Surrogate-model predictions for known or invented materials.

orthorhombic BaNiS₂ [Cmcm, no. 63], substitutional Ge on the S site (GeS); ML-DFT-HSE06 (remark: further charges may be stable); transition level ε(1−/0) measured down from the CBM 0.39 eV
monoclinic S₅SiSn₃ [P2₁, no. 4], substitutional P on the S site (PS); ML-r²SCAN with HSE06 band edges (remark: further charges may be stable); transition level ε(1−/0) measured down from the CBM 1.74 eV
double perovskite O₆SbSr₂Y, substitutional N on the O site (NO); ML-DD-RSH-CAM (remark: further charges may be stable); transition level ε(1−/0) measured down from the CBM 3.77 eV
tetragonal GaNi₂SbTi₂ [I-42d, no. 122], substitutional C on the Sb site (CSb); ML-DFT-HSE06 (remark: further charges may be stable); transition level ε(1−/0) measured down from the CBM 0.51 eV